# Estimates from a network trained on simulations for real and hypothetical materials (not simulated directly)

Formula & Functional & Remark & n-type Schottky barrier [eV] \\
\hline
TaIr/Cd2SeTe(001) interface & ML-r2SCAN with HSE06 band edges & this method failed a lab check & 0.07 \\
MgIn/6H-SiC(0001) interface & ML-r2SCAN with HSE06 band edges & this method failed a lab check & 1.12 \\
MoIr3/c-BN(110) interface & ML-r2SCAN with HSE06 band edges & this method failed a lab check & 3.18 \\
ScNiGa2 on GaAs(001) & ML-r2SCAN with HSE06 band edges & this method failed a lab check & 0.39 \\
ZrIr3/Cd2SeTe(110) interface & ML-r2SCAN with HSE06 band edges & this method failed a lab check & -0.21 \\
VIr3/ZnTe(110) interface & ML-r2SCAN with HSE06 band edges & this method failed a lab check & 1.07 \\
YCu5 on 6H-SiC(0001) & ML-r2SCAN with HSE06 band edges & this method failed a lab check & 1.16 \\
YRh2 on InP(001) & ML-r2SCAN with HSE06 band edges & this method failed a lab check & 0.13 \\
Cu2Sb on ZnTe(110) & ML-r2SCAN with HSE06 band edges & this method failed a lab check & 1.24 \\
TiPt8 on diamond(001) & ML-r2SCAN with HSE06 band edges & this method failed a lab check & 4.42 \\
SnP3 on 3C-SiC(110) & ML-r2SCAN with HSE06 band edges & this method failed a lab check & 0.16 \\
Mg5Ga2/Si(111) interface, with interfacial Be & ML-r2SCAN with HSE06 band edges & this method failed a lab check & 0.54 \\
PtGa2/3C-SiC(110) interface & ML-r2SCAN with HSE06 band edges & this method failed a lab check & 0.83 \\
Gd3Si5/β-Ga2O3(100) interface & ML-r2SCAN with HSE06 band edges & this method failed a lab check; 4f levels left out & 0.08 \\
Tl/Ge(001) interface & ML-r2SCAN with HSE06 band edges & this method failed a lab check & 0.69 \\
ScCu/AlN(0001) interface & ML-r2SCAN with HSE06 band edges & this method failed a lab check & 2.96 \\
Nb3Rh on SiGe(001) & ML-r2SCAN with HSE06 band edges & this method failed a lab check & 0.58 \\
TaMoN/InGaP2(001) interface & ML-r2SCAN with HSE06 band edges & this method failed a lab check & 0.77 \\
Zr2Ga/ZnSe(001) interface & ML-r2SCAN with HSE06 band edges & this method failed a lab check & 0.98 \\
Hf4CuSi4/4H-SiC(000-1) interface & ML-r2SCAN with HSE06 band edges & this method failed a lab check & 1.17 \\
TiC/AlGaAs2(110) interface & ML-r2SCAN with HSE06 band edges & this method failed a lab check & 0.67 \\
Pt3In/GaN(000-1) interface & ML-r2SCAN with HSE06 band edges & this method failed a lab check & 1.85 \\
Zr5Pb3/diamond(001) interface & ML-r2SCAN with HSE06 band edges & this method failed a lab check & 3.94 \\
Pt5Ga3/GaSb(110) interface & ML-r2SCAN with HSE06 band edges & this method failed a lab check & 0.38 \\